* TaRu on a diamond(100) substrate: ML-r²SCAN interfacial energy 3.5 J/m^2
* Zr3In on a Si(111) substrate, with Sb segregation: ML-r²SCAN interfacial energy -0.2 J/m^2
* PdGa5 on a GaN(0001) substrate: ML-r²SCAN interfacial energy 1.0 J/m^2
* PdPb2 on a ZnS(110) substrate: ML-r²SCAN interfacial energy 0.7 J/m^2
* VCo2Ga on a Si(100) substrate, with Sb segregation: ML-r²SCAN interfacial energy 1.2 J/m^2
* Pd5B2 on an InAlAs2(001) substrate: ML-r²SCAN interfacial energy 0.5 J/m^2
* ScRh on a 3C-SiC(110) substrate: ML-r²SCAN interfacial energy 1.6 J/m^2
* BaSi on 3C-SiC(110): ML-r²SCAN interfacial energy 2.0 J/m^2
* NbNi3 on an AlN(000-1) substrate: ML-r²SCAN interfacial energy 2.5 J/m^2
* Sr5Ge3 on a ZnO(000-1) substrate: ML-r²SCAN interfacial energy -1.6 J/m^2
* PdSi on an InAlP2(110) substrate: ML-r²SCAN interfacial energy 0.8 J/m^2
* MgRh on a GaN(000-1) substrate: ML-r²SCAN interfacial energy 1.5 J/m^2
* CrB2 on an AlSb(001) substrate: ML-r²SCAN interfacial energy 1.4 J/m^2
* ZrIr3 on a H-terminated diamond(111) substrate: ML-r²SCAN interfacial energy 1.2 J/m^2
* LaB6 on a ZnS(110) substrate: ML-r²SCAN interfacial energy 0.8 J/m^2
* Hf2Au on AlP(110): ML-r²SCAN interfacial energy 0.6 J/m^2
* Zr5Si3 on a CdS(0001) substrate: ML-r²SCAN interfacial energy -0.8 J/m^2
* W5Si3 on a ZnO(0001) substrate: ML-r²SCAN interfacial energy 0.6 J/m^2
* V2C on BP(110): ML-r²SCAN interfacial energy 2.0 J/m^2
* LaH2 on a ZnO(000-1) substrate: ML-r²SCAN interfacial energy -4.6 J/m^2
* ZrZn on a ZnS(110) substrate: ML-r²SCAN interfacial energy -0.1 J/m^2
* PdCu3 on a CdS(0001) substrate: ML-r²SCAN interfacial energy 0.8 J/m^2
* ZrSi on ZnO(000-1): ML-r²SCAN interfacial energy -2.3 J/m^2
* ScNi2Ga on a ZnTe(110) substrate: ML-r²SCAN interfacial energy 0.1 J/m^2
* ZrAs on Ge(001): ML-r²SCAN interfacial energy 0.9 J/m^2
* Pt2Sn3 on an O-terminated diamond(111) substrate: ML-r²SCAN interfacial energy -2.0 J/m^2
* ZrSi on Ga2AsSb(110): ML-r²SCAN interfacial energy 0.8 J/m^2
* Zr5Pb3 on a BP(001) substrate: ML-r²SCAN interfacial energy 0.5 J/m^2
* V2B3 on a GaN(000-1) substrate: ML-r²SCAN interfacial energy 2.2 J/m^2
* RhGa on Si(110): ML-r²SCAN interfacial energy 0.2 J/m^2
* Ru2P on a Ge(110) substrate: ML-r²SCAN interfacial energy 0.7 J/m^2
* PdAs2 on an InGaAs2(001) substrate: ML-r²SCAN interfacial energy 0.9 J/m^2